Calculated results with some random noise added

[approximate HSE06] diamond (C), O_C-V_C pair: E(+2/+1) − E_VBM = 0.34 eV
[approximate HSE06] Hf0.5Zr0.5O2 in hafnia's polar orthorhombic form, with Hf and Zr in alternate (001) planes, complex of magnesium at a hafnium site and titanium replacing a hafnium atom (remark: the host may rearrange around Mg_Hf–Ti_Hf(+2); the host may rearrange around Mg_Hf–Ti_Hf(+1)): E(+2/+1) − E_VBM = 0.7 eV
[approximate HSE06] β-Ga2O3, In on Ga's site next to interstitial Ga: transition level above valence band (+3/+1) = 4.29 eV
[approximate HSE06] m-HfO2, one Y atom in place of a host Hf atom next to Mg occupying one Hf site: 0/-1 charge-state transition energy above the VBM = 0.5 eV
[approximate HSE06] alpha-GaN, Ca on Ga's site next to Si on Ga's site: thermodynamic charge transition level (+1/0) from the valence band = 0.09 eV
[approximate HSE06] corundum (Al2O3), C_O-Cu_i complex (remark: the host may rearrange around C_O–Cu_i(-3); a level of C_O–Cu_i may be missing): position of the -1/-3 level above the VBM = 8.18 eV
[approximate HSE06] BN in F-43m, Si replacing a B atom paired with a V_N vacancy: transition level above valence band (-1/-2) = 4.68 eV
[approximate HSE06] hafnon, HfSiO4, Si-on-Hf substitution in the first coordination shell of Y occupying one Hf site: thermodynamic 0/-1 level above the valence band = 1.39 eV
[approximate HSE06] anatase TiO2, nearest-neighbor pair of a vacant titanium site and a Nb_Ti substitution (remark: the host may rearrange around Nb_Ti–v_Ti(+2); the host may rearrange around Nb_Ti–v_Ti(+1)): E(+2/+1) − E_VBM = 0.83 eV
[approximate HSE06] beta-Si3N4 in P63/m, complex of Si at a N site and a H_i interstitial: thermodynamic charge transition level (0/-2) from the valence band = 4.28 eV
[approximate HSE06] InGaZnO4 in P2/m, H atom at an interstitial site paired with an O_i interstitial, an ordered alloy: +2/+1 ionization level above the VBM = 0.36 eV
[approximate HSE06] α-quartz SiO2 in P3221, P replacing a Si atom paired with interstitial O (remark: the host may rearrange around P_Si–O_i(-3); P_Si–O_i(-3) may not be converged; at or just beyond a band edge in HSE06): -1/-3 level relative to the VBM = 7.93 eV
[approximate HSE06] silicon, single O interstitial and interstitial C on neighbouring sites: ε(+1/0) referenced to the valence band edge = 0.47 eV
[approximate HSE06] 4H-SiC, interstitial F atom and Mg on the Si sublattice side by side: transition level for -1/-3 relative to the VBM = 1.72 eV
[approximate HSE06] Si2N2O in Cmc21, Al on Si's site next to B on Si's site: 0/-1 level relative to the VBM = 1.05 eV
[approximate HSE06] rutile SnO2, Zn at a site normally held by Sn directly beside a single H interstitial: ε(0/-1) − E_V = 0.84 eV
[approximate HSE06] wurtzite AlN, nearest-neighbour configuration of substitutional C on the N site and one C atom in place of a host N atom: energy of the -1/-2 transition above the valence band top = 3.23 eV
[approximate HSE06] bixbyite In2O3, Al on the In site paired with a C atom occupying an O site: +4/+2 charge-state transition energy above the VBM = 1.94 eV
[approximate HSE06] bulk 2H-WSe2, Cl on Se's site next to a vacancy of Se: transition level above valence band (+1/0) = 1.04 eV
[approximate HSE06] zinc-blende GaAs in F-43m, B at a Ga site next to a S_As substitution: +1/0 thermodynamic level (from VBM) = 1.58 eV
[approximate HSE06] Cu2O in Pn-3m, Cl substituting for O directly beside the Cl_O substitutional defect: transition level above valence band (+2/+1) = 0.7 eV
[approximate HSE06] rock-salt MgO, B on Mg's site next to F on O's site (remark: B_Mg–F_O can rearrange into a lower defect): thermodynamic +1/0 level above the valence band = 5.6 eV
[approximate HSE06] hexagonal GeO2, Hf on Ge's site next to interstitial H (remark: the host may rearrange around Hf_Ge–H_i(-1)): thermodynamic charge transition level (+1/-1) from the valence band = 4.44 eV
[approximate HSE06] Ge-I, F_i interstitial: transition level above valence band (+1/-1) = -0.31 eV